Properties predicted by machine learning for materials that may not exist (not first-principles results).

With ML-r²SCAN with HSE06 band edges, we obtain for Nb incorporated on the Ti sublattice in Cu2 Se3 Ti1 (C2/m, No. 12) (in the growth environment that most promotes this defect) (remark: further charges may be stable) a defect formation enthalpy with the Fermi energy at midgap of 0.7 eV.
Calculations on a Mg-on-Cu antisite in Cu1 In1 Mg2 S4 (I-42m, No. 121) (in the growth environment that most promotes this defect) with ML-r²SCAN with HSE06 band edges (remark: further charges may be stable) yield a defect formation enthalpy with the Fermi energy at midgap of 0.0 eV.